{"formula": "Fm-3m Ag(100) on P-421c Pd4S(001), fit 3", "xc": "ML-r²SCAN+rVV10", "remark": "this method failed a lab check", "work of interfacial separation [J/m²]": 2.86}
{"formula": "Sn₃CdGa₄O₁₄", "sg": "R3̄m", "case": "neutral vacancy on the O sublattice (V_O), O-rich", "xc": "ML-r²SCAN", "ΔEf [eV]": -0.13}
{"formula": "Hf₄Mn₃Rh", "sg": "Pmmm", "case": "pair of Hf_Rh and Rh_Hf antisite defects, charge: 0", "xc": "ML-r²SCAN", "formation energy of a close antisite pair [eV]": 1.38}
{"formula": "Ga₂Sn₂S₅", "sg": "Pna2₁", "case": "neutral vacancy on the S sublattice (V_S), S-rich", "xc": "ML-r²SCAN", "ΔEf [eV]": 2.07}